At the ML-PBEsol level, tetragonal CrSi (space group I4$_{1}$/amd, No. 141) shows a bulk elastic modulus of 225 GPa.
At the ML-HSE06 + spin-orbit coupling level, InSb$_{0.125}$P$_{0.875}$/AlP$_{0.1875}$As$_{0.8125}$, strained to In$_{0.5625}$Ga$_{0.4375}$P (001) (remark: this method failed a lab check) shows a conduction-band edge of AlAs$_{0.8125}$P$_{0.1875}$ above that of InP$_{0.875}$Sb$_{0.125}$ of 0.3 eV.
At the ML-r2SCAN level, the (130) face of orthorhombic CaCoSc$_{2}$ (space group Cmcm, No. 63) shows a surface formation energy of 0.8 J/m².
According to an ML model of a dielectric-dependent hybrid + spin-orbit coupling, Ag$_{0.5}$K$_{0.5}$TaO$_{3}$/KNbO$_{3}$, strained to LaAl$_{0.75}$Sc$_{0.25}$O$_{3}$ (001) (remark: this method failed a lab check) has a conduction-band edge of KNbO$_{3}$ above that of K$_{0.5}$Ag$_{0.5}$TaO$_{3}$ of -0.8 eV.
At the ML-r2SCAN+rVV10 level, CuAu (101)/spinel-type MgAl$_{2}$O$_{4}$ (001) (remark: this method failed a lab check) shows a work of separation (WoS) of 0.7 J/m².
At the ML-r2SCAN+rVV10 level, amorphous Ta$_{0.56}$W$_{0.29}$In$_{0.15}$O$_{2.5}$ (remark: a learned potential made the glass) shows a material density of 6.7 g/cc.
At the ML-r2SCAN+rVV10 level, orthorhombic LaInS$_{3}$ (space group Cmcm, No. 63) shows a bulk elastic modulus of 79 GPa.
At the ML-r2SCAN+rVV10 with HSE06 band edges level, Fe (110)/BN (0001) (layered boron nitride type) shows an n-type Schottky barrier of 2.7 eV.
According to ML-r2SCANh, monoclinic WTeSe (space group Cm, No. 8) (remark: without LO-TO splitting) has a highest Γ-point phonon frequency of 284 cm-1.
At the ML-HSE06 level, a phosphorus-on-rubidium antisite (P$_{Rb}$) in orthorhombic Rb$_{2}$Zn$_{5}$P$_{4}$ (space group Cmcm, No. 63) (remark: further charges may be stable) shows an E(+/0) - E$_{VBM}$ of 0.2 eV.
At the ML-r2SCAN level, the (11-20) surface of ScNiSi (space group P-62m) shows a surface formation energy of 2.0 J/m².
According to ML-r2SCAN, orthorhombic Ba$_{2}$Ca$_{14}$DySiRu$_{4}$ (space group Cmmm, No. 65) has a bulk elastic modulus of 24 GPa.
At the ML-r2SCAN+rVV10 with HSE06 band edges level, ZrOS (110) (P2$_{1}$3)/La$_{2}$O$_{2}$Te (102) (I4/mmm), lattice match 2 shows a valence-band edge of ZrOS above that of La$_{2}$O$_{2}$Te of -1.8 eV.
According to ML-HSE06 + spin-orbit coupling, GaSb/Al$_{0.5}$In$_{0.5}$As, strained to GaSb (001) (remark: this method failed a lab check) has a valence-band edge of GaSb above that of In$_{0.5}$Al$_{0.5}$As of 0.7 eV.
At the ML-r2SCAN level, wurtzite-derived Mg$_{2}$PN$_{3}$ (remark: without LO-TO splitting) shows a highest Γ-point phonon frequency of 1030 cm-1.
At the ML-r2SCAN+rVV10 level, the (010) face of orthorhombic LiNbO$_{3}$ (space group Pmc2$_{1}$, No. 26) shows a surface formation energy of 0.9 J/m².
According to ML-r2SCAN, an amorphous SiO$_{2}$/HfO$_{2}$ stack with an oxide layer whose cations are 75% tantalum and 25% tellurium (remark: a learned potential made the glass; this method failed a lab check; the HfO2 is largely crystalline) has a ΔV$_{th}$ of -0.53 V.
At the ML-HSE06 + spin-orbit coupling level, Ga$_{0.75}$In$_{0.25}$N/Mg$_{0.1875}$Cd$_{0.0625}$Zn$_{0.75}$O, strained to In$_{0.25}$Al$_{0.125}$Ga$_{0.625}$N (10$\bar{1}$0) (remark: this method failed a lab check) shows a conduction-band edge of Mg$_{0.1875}$Cd$_{0.0625}$Zn$_{0.75}$O above that of In$_{0.25}$Ga$_{0.75}$N of 0.3 eV.
According to ML-r2SCAN, monoclinic La$_{6}$Zn$_{5}$Ni$_{2}$Ir$_{3}$W$_{3}$ (space group C2/m, No. 12) has a predicted bandgap of 0.0 eV.
According to ML-r2SCAN, a MnZr electrode on a-HfSiO$_{4}$ (remark: a learned potential made the glass; this method failed a lab check) has an effective workfunction Φ$_{eff}$ of 3.9 eV.
According to ML-r2SCAN, the (001) surface of GaZrO4 (space group P-1) has an ionisation energy of 7.2 eV.
According to ML-r2SCAN+rVV10, orthorhombic TaBr$_{2}$Cl$_{2}$ (space group Immm, No. 71) has a direction-averaged phonon thermal conductivity of the isotopically pure crystal at 300 K from the Boltzmann transport equation with r2SCAN of 2.6 W/(m K).
At the ML-r2SCAN+rVV10 level, CuZn (110)/Ca-terminated orthorhombic perovskite-type CaZrO$_{3}$ (010) (remark: this method failed a lab check) shows a work of separation (WoS) of 1.0 J/m².
At the ML-r2SCAN on a learned potential's paths level, V$_{Al}$ migration in monoclinic ZnGa$_{5}$Al$_{4}$ (space group C2/m, No. 12) (path: the easiest) shows a migration barrier of 0.6 eV.
According to ML-r2SCAN with HSE06's shift, amorphous Si$_{0.68}$Ti$_{0.17}$Ge$_{0.12}$B$_{0.03}$O$_{1.98}$ (remark: a learned potential made the glass; this method failed a lab check) has a predicted band gap energy by the Tauc method of 5.0 eV.
According to ML-HSE06, zirconium at the holmium position (Zr$_{Ho}$) in triclinic Ho$_{3}$NaO$_{6}$ (space group P$\bar{1}$, No. 2) (remark: further charges may be stable; 4f levels left out) has an E(+/0) - E$_{VBM}$ of 4.2 eV.
According to ML-r2SCAN, monoclinic Rb$_{3}$KSnO$_{4}$ (space group P2$_{1}$/c, No. 14) (temperature: 300) has a direction-averaged phonon thermal conductivity of the isotopically pure crystal at 300 K from the Boltzmann transport equation with r2SCAN of 0.7 W/(m K).
According to ML-r2SCAN, the H impurity in Ag at T = 700 K has a ΔG$_{seg}$ (bulk → GB) of 0.0 eV.
According to ML-r2SCAN, the (100) face of tetragonal SrIrPtGa$_{2}$ (space group P4/nmm, No. 129) has a workfunction of 3.8 eV.
According to ML-r2SCAN, amorphous Al71Sc20Si9 oxynitride with 50% N (remark: a learned potential made the glass) has a zero-frequency dielectric constant of 12.
According to ML-r2SCAN+rVV10, amorphous Sn$_{0.53}$W$_{0.28}$In$_{0.19}$O$_{2.19}$ (remark: a learned potential made the glass) has an energy of formation ΔE$_{f}$ of -1.9 eV/atom.
According to ML-r2SCAN, monoclinic Cu$_{2}$Th$_{3}$S$_{7}$ (space group P2$_{1}$/c, No. 14) has a bulk elastic modulus of 83 GPa.